# Properties predicted by machine learning for materials that may not exist (not first-principles results)

| compound | space group | case | functional | remark | (-/0) defect level above the top of the valence band [eV] |
|---|---|---|---|---|---|
| cadmium telluride | #216 | point defect Li_{Cd} | ML-r2SCAN+rVV10 with HSE06 band edges | further charges may be stable | 0.06 |
| ordered Cd0.2Zn0.8Se | #160 | point defect Li_{Cd} | ML-HSE06 | further charges may be stable | 0.12 |
| BaBi2Lu4O10 | P21/c | N on O's site | ML-DD-RSH-CAM | further charges may be stable | 1.93 |
| BaB2Se6 | #64 | point defect Cl_{Se} | ML-HSE06 | further charges may be stable | 1.04 |
| Cs3VO3S | #11 | point defect N_{S} | ML-HSE06 | further charges may be stable | 2.16 |
| Tb3ONSe2 | #12 | point defect Mg_{Tb} | ML-DD-RSH-CAM | further charges may be stable; 4f levels left out | 0.77 |
| ordered Zn0.125Cd0.875S | #216 | point defect Fe_{Zn} | ML-r2SCAN+rVV10 with HSE06 band edges | further charges may be stable | 2.61 |
| BaY2Si2O7F2 | #2 | point defect K_{Ba} | ML-r2SCAN with HSE06 band edges | further charges may be stable | 1.40 |
| Al2SiO5 | P-1 | B on Si's site | ML-HSE06 | further charges may be stable | 1.56 |
| monocalcium aluminate | #14 | point defect Mg_{Al} | ML-r2SCAN with HSE06 band edges | further charges may be stable | 1.77 |
| ordered ZnSnAs0.5P1.5 | #5 | point defect Eu_{Zn} | ML-r2SCAN with HSE06 band edges | further charges may be stable | 1.26 |
| ordered Cd0.5Zn0.5BeTe2 | #82 | point defect V_{Be} | ML-DD-RSH-CAM | further charges may be stable | 0.40 |